Machine-learning estimates, not calculations

1. zinc-blende CdTe (F-43m), F on Te's site next to interstitial Mn: surrogate HSE06 hybrid DFT (remark: shallow levels aren't counted) E_CBM - E(0/-1) 0.04 eV